Predictions of a model fitted to DFT for real and hypothetical materials (not first-principles results).

Calculations on dilute-limit Co incorporation in indium metal [I4$_1$/amd] with ML-r²SCAN yield a heat of solution from its element of 1.46 eV.
Calculations on NaAtO2F2 [Cmcm] with ML-r²SCAN+rVV10 yield a formation energy of -1.56 eV/atom.
Calculations on F$_8$Mn$_3$ [P2$_1$/c] (temperature: 300 K) with ML-r²SCAN yield an isotopically pure lattice thermal conductivity of 2.13 W/(m K).
Calculations on a Cl$_{\mathrm{S}}$ center in CZGeS [I$\bar{4}$2m] with ML-HSE (remark: further charges may be stable) yield a transition level above valence band (0/-1) of 1.30 eV.
Calculations on Be$_5$Br$_2$O$_{12}$Se$_4$ [P$\bar{1}$] with ML-r²SCAN+U yield a mean electron effective mass of 3.4 m_e.
Calculations on the (Pt_Ni + Ni_Pt) defect complex in HNi$_2$Pt$_2$ [R$\bar{3}$m] (charge: 0) with ML-r²SCAN yield an energy to exchange two nearby atoms of 0.58 eV.
Calculations on amorphous silicon aluminum oxynitride (Si$_{0.8}$Al$_{0.2}$O$_{0.688}$N$_{0.808}$) with ML-r²SCAN+rVV10 (remark: a learned potential made the glass) yield a formation energy of -1.89 eV/atom.
With ML-r²SCAN+rVV10, we obtain for amorphous silicon indium bismuth oxynitride (Si$_{0.41}$In$_{0.33}$Bi$_{0.26}$O$_{1.508}$N$_{0.131}$) (remark: a learned potential made the glass) a formation energy of -2.13 eV/atom.
With ML-r²SCAN+rVV10, we obtain for orthorhombic Ni$_2$Si(100) on cubic GaAs(111)B (remark: this method failed a lab check) a work of separation of 2.50 J/m².
With ML-HSE, we obtain for an Ac$_{\mathrm{Hg}}$ center in ordered Mg$_{0.5}$Hg$_{0.25}$Cd$_{0.25}$S [I$\bar{4}$2m] (remark: further charges may be stable) a transition level above valence band (+1/0) of 2.59 eV.
Calculations on Ca$_3$O$_2$ [P4/nmm] with ML-r²SCAN yield an estimated band gap of 0.00 eV.
With ML-r²SCAN, we obtain for the (0001) surface of TiBe2C2 [P-3m1] a surface energy of 1.65 J/m2.
With ML-HSEsol, we obtain for C$_{16}$H$_{12}$O$_2$S$_2$ [P2$_1$/c] an estimated band gap of 3.37 eV.
Calculations on orthorhombic Ta$_5$B$_6$(010) on hexagonal GaN(10$\bar{1}$0) with ML-r²SCAN+rVV10 (remark: this method failed a lab check) yield a work of separation of 2.95 J/m².
Calculations on beryllium antimonide [P$\bar{3}$m1] (temperature: 300) with ML-r²SCAN yield a mean lattice thermal conductivity with one isotope of each element at 300 K by the Boltzmann equation in r2SCAN of 7.6 W/(m K).
With ML-r²SCAN, we obtain for the (Bi_Sr + Sr_Bi) defect complex in Bi$_2$O$_9$Sr$_4$ [P$\bar{3}$c1] (charge: 0) an energy to exchange two nearby atoms of 1.69 eV.